Sr2Ag7ZnSb2 in Cmmm by ML-r²SCAN -> ħω_p 3.89 eV
Rh2NbSb in P6_3/mmc by ML-r²SCAN -> ħω_p 3.07 eV
ZrMoMg in Imma by ML-r²SCAN -> ħω_p 3.80 eV
Ga37As34 in P6/mmm by ML-r²SCAN+rVV10 -> ħω_p 1.64 eV
Zn2Ge in Cmcm by ML-r²SCAN -> ħω_p 7.61 eV
NaPdPu2S4 in Cmcm by ML-r²SCAN+rVV10 -> ħω_p 1.03 eV
La6MgRu2 in C2/m by ML-r²SCAN -> ħω_p 2.55 eV
PaGeTe in R-3c by ML-r²SCAN+rVV10 -> ħω_p 1.85 eV
ThZn2 in P6_3/mmc by ML-r²SCAN -> ħω_p 2.84 eV
Y2CoNiGa4 in Amm2 by ML-r²SCAN -> ħω_p 3.34 eV
Y2NaO2 in I4/mmm by ML-r²SCAN -> ħω_p 3.10 eV
Sc4Co3Zn in P4/mmm by ML-r²SCAN -> ħω_p 3.90 eV
Lu3Sb2Se in Immm by ML-r²SCAN -> ħω_p 4.14 eV
SrMgIr2Ga2 in P-3m1 by ML-r²SCAN -> ħω_p 4.47 eV
Sc8Ge2SN4O in Pnma by ML-r²SCAN -> ħω_p 2.37 eV
Y4Lu6Al27Rh11 in Cmcm by ML-r²SCAN -> ħω_p 2.56 eV
Nb3Mo3Al2 in R32 by ML-r²SCAN -> ħω_p 3.13 eV
RuGa2 in P63/mmc by ML-r²SCAN -> ħω_p 3.12 eV
NiZn2 in C2/m by ML-r²SCAN -> ħω_p 6.39 eV
CaMgAu2 in P4/mmm by ML-r²SCAN -> ħω_p 7.05 eV
Ni4RhPt4 in I4/mmm by ML-r²SCAN -> ħω_p 5.71 eV
Hf5Fe6In in Immm by ML-r²SCAN -> ħω_p 2.99 eV
CaMg3Cu8 in R3m by ML-r²SCAN -> ħω_p 5.73 eV
Ti6GaRe3PC5 in P-3m1 by ML-r²SCAN -> ħω_p 2.83 eV
Sr2Pd4GeSe3 in P-4m2 by ML-r²SCAN -> ħω_p 3.34 eV
Zr7Ni11Pd5Rh3 in P2/m by ML-r²SCAN -> ħω_p 2.72 eV
Ca6BaAg2 in C2/m by ML-r²SCAN -> ħω_p 2.76 eV
Rh5Ge4Al in P-1 by ML-r²SCAN -> ħω_p 3.63 eV
Cs6Li6Hf5As7 in Cc by ML-r²SCAN -> ħω_p 1.14 eV
Pt4AuZn5 in P4/mmm by ML-r²SCAN -> ħω_p 7.11 eV
Zr2TiN2 in Immm by ML-r²SCAN -> ħω_p 4.12 eV
Sc4RuIr in P4/mmm by ML-r²SCAN -> ħω_p 2.86 eV